According to ML-r2SCAN, TlZrKGeF9 (P-31c, trigonal) has a rate of change of the band gap with pressure of -54 meV/GPa.

At the ML-r2SCAN level, Ta12BiGd3O36 (Cm, monoclinic) shows a magnetic transition temperature (MFA) of 1.61 K.

At the ML-r2SCAN level, PdCa4S6 (R-3c, rhombohedral) shows a vibrational free energy at 50 K of 36.5 meV per atom.

At the ML-r2SCAN level, SrMgRhSn2 (P4/nmm) shows a T_lum (film thickness 10 nm) of 37.2 %.

At the ML-r2SCAN level, CsCl-type CdEr shows a first (lowest) plasmon energy of 11.4 eV.

According to ML-r2SCAN, Ga3PtY4 (Pmm2, orthorhombic) has a reflectivity (650 nm) of 53.7 %.

According to ML-r2SCAN, Mg4YGd3Ge4 (Pnma, orthorhombic) has an elastic constant C44 of 53.5 GPa.

At the ML-r2SCAN shifted to the HSE06 gap level, LaAcSb2O8 (I-4m2, tetragonal) shows a direct-transition absorption coefficient α(589 nm) of 0.0 per μm.

According to ML-r2SCAN, PtK2O2 (Immm, orthorhombic) has a maximum phonon gap width Δω_max of 121 cm⁻¹.

According to ML-r2SCAN shifted to the HSE06 gap + SOC, Li3BPdBr10 (Cm) has a Δn(589 nm) of 0.48.

According to ML-r2SCAN with HSE06's shift, In0.91Ti0.09Ox glass (remark: a learned potential made the glass; this method failed a lab check) has a n (λ = 633 nm) of 2.150.

At the ML-r2SCAN+rVV10 level, CsK3U2S6 (Pmna) shows an estimated lowest direct bandgap of 0.52 eV.

According to ML-HSE06, Rb2TiTa2O8 (P-3, trigonal) has an estimated band gap with SOC of 5.36 eV.

According to ML-r2SCAN, Mg3Cu (I4/mmm) has a formation energy E_f calculated with spin–orbit coupling (SOC) of -0.01 eV atom⁻¹.

According to ML-r2SCAN, Sc3P2N (Cmmm) has an ε″ (interband, 3 eV) of 11.2.

At the ML-r2SCAN+U level, MoRh2Ba3O9 (P63/mmc, hexagonal) (T = 300 K) shows an upper cut-off frequency enclosing 90% of the integrated spectral thermal conductivity κ(ω) of 218 cm⁻¹.